These calculated values have been blurred a little, so none is exact

Task: estimate the approximate HSE06 result for a vacancy of Zn next to interstitial H in InGaZnO4 (space group P2/m) (an ordered alloy) (remark: the host may rearrange around v_Zn–H_i(+2); a lower state of v_Zn–H_i(+2) may be missing; the host may rearrange around v_Zn(+1); a lower state of v_Zn(+1) may be missing).
Answer: pairing energy for (Vac_Zn-H_i)[2+] from Vac_Zn[+] + H_i[+] (energy released on pairing) 0.72 eV

Q: What does approximate HSE06 give for a vacancy–oxygen defect pair (Vac_W–O_Se) in 2H-tungsten diselenide (space group P63/mmc)?
A: The pairing energy for neutral pair from neutral constituents (energy released on pairing) is 0.06 eV.

Task: estimate the approximate HSE06 result for P on Si's site next to interstitial F in 4H-SiC (space group P63mc).
Answer: pairing energy for neutral pair from neutral constituents (energy released on pairing) 3.37 eV

Task: estimate the approximate HSE06 result for a hydrogen–titanium defect pair (H_i–Ti_Mg) in magnesia (space group Fm-3m).
Answer: E(0/+) - E_VBM 3.85 eV

Q: What does approximate HSE06 give for a hydrogen–chlorine defect pair (H_i–Cl_Se) in zinc-blende ZnSe (remark: Cl_Se–H_i(+2) is lower with its parts further apart)?
A: The E_CBM - E(0/2+) is 1.28 eV.

Q: What does approximate HSE06 give for a nitrogen–germanium defect pair (N_i–Ge_Si) in diamond cubic silicon (space group Fd-3m)?
A: The pairing energy for (Ge_Si-N_i)[-] from Ge_Si[0] + N_i[-] (energy released on pairing) is -0.09 eV.

Q: What does approximate HSE06 give for a vacancy–germanium defect pair (Vac_Si–Ge_Si) in β-silicon nitride (remark: Ge_Si–v_Si can rearrange into a lower defect; v_Si can rearrange into a lower defect)?
A: The pairing energy for (Ge_Si-Vac_Si)[0] from Ge_Si[0] + Vac_Si[0] (energy released on pairing) is 0.36 eV.

Q: What does approximate r2SCAN give for vacancy-assisted diffusion of substitutional nickel on tantalum sites in rock-salt tantalum monocarbide?
A: The barrier to long-range migration in three dimensions is 3.86 eV.

Q: What does approximate HSE06 give for vacancy-assisted diffusion of substitutional sulfur on nitrogen sites in orthorhombic disilicon dinitride oxide (charge state +2) (remark: At the highest saddle the closed shell isn't the lowest electronic state)?
A: The migration barrier along [0 0 1] is 4.41 eV.

Task: estimate the approximate HSE06 result for a lithium–gallium defect pair (Li_Zn–Ga_Zn) in zincite (zinc(II) oxide) (remark: a level of Li_Zn(0) may be missing; Li_Zn probably holds its hole too weakly here).
Answer: pairing energy for neutral pair from neutral constituents (energy released on pairing) 2.99 eV

Q: What does approximate HSE06 give for a zirconium–indium defect pair (Zr_Ga–In_Ga) in β-gallia?
A: The pairing energy for Fermi level at the host's own trapped hole's level (energy released on pairing) is -0.28 eV.

Task: estimate the approximate HSE06 result for a vacancy–vacancy defect pair (Vac_O–Vac_O) in C-type scandium(III) oxide.
Answer: E(-/0) - E_VBM 4.61 eV

Task: estimate the approximate HSE06 result for a phosphorus–arsenic defect pair (P_Ge–As_Si) in zinc-blende SiGe (ordered alloy) (remark: As_Si–P_Ge can rearrange into a lower defect).
Answer: E_CBM - E(0/+) 0.27 eV

Q: What does approximate HSE06 give for a vacancy of As next to a vacancy of B in cubic BAs (space group F-43m) (remark: v_As–v_B can rearrange into a lower defect; v_As(-1) can rearrange into a lower defect)?
A: The pairing energy for (Vac_As-Vac_B)[3-] from Vac_As[-] + Vac_B[2-] (energy released on pairing) is 1.97 eV.

Task: estimate the approximate HSE06 result for a strontium–scandium defect pair (Sr_Hf–Sc_Hf) in HZO (space group Pc) (ordered alloy).
Answer: pairing energy for EF = Ev + Eg/2 (energy released on pairing) 0.27 eV

Task: estimate the approximate HSE06 result for a tantalum–gallium defect pair (Ta_Zr–Ga_Zr) in monoclinic zirconium oxide (remark: the host may rearrange around Ga_Zr–Ta_Zr(+2)).
Answer: E_CBM - E(+/2+) 4.86 eV

Task: estimate the approximate HSE06 result for a vacancy–antimony defect pair (Vac_Ge–Sb_Ge) in argutite (germanium oxide) (remark: the host may rearrange around Sb_Ge–v_Ge(+3); a lower state of Sb_Ge–v_Ge(+3) may be missing; v_Ge(0) can rearrange into a lower defect; the host may rearrange around v_Ge(0); v_Ge can rearrange into a lower defect).
Answer: pairing energy for p-type limit, EF = Ev (energy released on pairing) 1.23 eV

Q: What does approximate HSE06 give for Hf_i diffusion in zinc-blende aluminum arsenide (charge state +1, unpaired electrons: 3) (remark: If the spin changes on the way, to 1 unpaired electrons, the barrier in r2SCAN could be as low as 1.39 eV)?
A: The barrier to long-range migration in three dimensions is 1.88 eV.

Task: estimate the approximate HSE06 result for a hydrogen–vacancy defect pair (H_i–Vac_S) in molybdenite (molybdenum(IV) sulfide) (space group P63/mmc).
Answer: pairing energy for (Vac_S-H_i)[-] from Vac_S[-] + H_i[0] (energy released on pairing) 2.32 eV

Q: What does approximate r2SCAN give for Pd_i diffusion in zinc-blende gallium(III) phosphide (charge state 0)?
A: The barrier to long-range migration in three dimensions is 0.75 eV.

Task: estimate the approximate r2SCAN result for Ar_i diffusion in diamond-cubic germanium (charge state 0).
Answer: barrier to long-range migration in three dimensions 0.96 eV

Task: estimate the approximate HSE06 result for calcium incorporated on the lanthanum sublattice in rhombohedral lanthanum aluminum oxide.
Answer: E_CBM - E(-/0) 5.04 eV

Task: estimate the approximate r2SCAN result for Ga migration by the interstitial mechanism in InP (space group F-43m) (zinc-blende, charge +3).
Answer: barrier to long-range migration in three dimensions 2.03 eV

Q: What does approximate HSE06 give for an yttrium–sulfur defect pair (Y_Hf–S_O) in monoclinic hafnium dioxide (remark: S_O–Y_Hf(+7) may not be converged; the host may rearrange around S_O–Y_Hf(+5); S_O–Y_Hf(+5) may not be converged; a level of S_O–Y_Hf may be missing)?
A: The E(5+/7+) - E_VBM is 0.24 eV.

Q: What does approximate HSE06 give for Ge on C's site next to interstitial H in C (space group Fd-3m)?
A: The pairing energy for p-type limit, EF = Ev (energy released on pairing) is 0.07 eV.

Q: What does approximate HSE06 give for Sc on Al's site next to interstitial N in wurtzite AlN (space group P63mc)?
A: The pairing energy for neutral pair from neutral constituents (energy released on pairing) is 0.31 eV.

Task: estimate the approximate HSE06 result for a hydrogen–magnesium defect pair (H_i–Mg_Ti) in rutile (titania) (remark: sensitive to the host's soft mode; the host may rearrange around Mg_Ti–H_i(+1)).
Answer: E(-/+) - E_VBM 0.1 eV

Q: What does approximate HSE06 give for a nitrogen–fluorine defect pair (N_O–F_O) in hexagonal lanthanum(III) oxide (space group P-3m1) (remark: F_O–N_O(+3) has rearranged away from the named sites; the host may rearrange around F_O–N_O(+3); F_O–N_O(+2) has rearranged away from the named sites; the host may rearrange around F_O–N_O(+2))?
A: The E(2+/3+) - E_VBM is 1.29 eV.

Task: estimate the approximate HSE06 result for a vacancy–titanium defect pair (Vac_Hf–Ti_Hf) in hafnium orthosilicate (space group I41/amd) (remark: the host may rearrange around Ti_Hf–v_Hf(+1)).
Answer: E(0/+) - E_VBM 0.96 eV

Q: What does approximate HSE06 give for a sulfur–calcium defect pair (S_N–Ca_Ga) in wurtzite gallium(III) nitride (space group P63mc)?
A: The pairing energy for p-type limit, EF = Ev (energy released on pairing) is -0.19 eV.

Q: What does approximate HSE06 give for Ca on Al's site in alpha-Al2O3 (space group R-3c)?
A: The E(0/+) - E_VBM is 0.44 eV.

Task: estimate the approximate HSE06 result for As on Si's site next to a vacancy of O in α-quartz SiO2 (space group P3221).
Answer: pairing energy for n-type limit, EF = Ec (energy released on pairing) 1.08 eV